Estimated by a model fitted to DFT

We ran ML-predicted r²SCAN+rVV10 on Pm-3m CoGa(110) on R3m GeTe(11-20) (remark: this method failed a lab check: work of separation) and found that its work of separation is 1.57 J/m^2.

When the MAX-phase Ti2AlN(0001)/cubic YPt3(111) interface is calculated with ML-predicted r²SCAN+rVV10, the work of separation is 5.31 J/m^2.

When Fm-3m Al(100) on C2/m TaSb2(001) is calculated with ML-predicted r²SCAN+rVV10, the work of separation is 2.59 J/m^2.

We ran ML-predicted r²SCAN+rVV10 on Ca(001) on Al-ended Ti2AlC(0001) (211 MAX structure) (remark: this method has passed no lab check, and failed one on pairs that react) and found that its work of separation is 1.51 J/m^2.

We ran ML-predicted r²SCAN+rVV10 on the hexagonal Na3Sb(10-10)/4H-CdBr2(0001) [4H polytype] interface and found that its work of separation is 0.26 J/m^2.

When C2/c Nb2O5(100) on P3121 GeO2(10-10) is calculated with ML-predicted r²SCAN+rVV10, the work of separation is 2.69 J/m^2.

When the hexagonal Mg3BN3(10-10)/cubic NaF(100) interface is calculated with ML-predicted r²SCAN+rVV10, the work of separation is 0.74 J/m^2.

When the trigonal SrGeTeO6(11-20)/monoclinic ZnSiO3(100) interface is calculated with ML-predicted r²SCAN+rVV10, the work of separation is 1.27 J/m^2.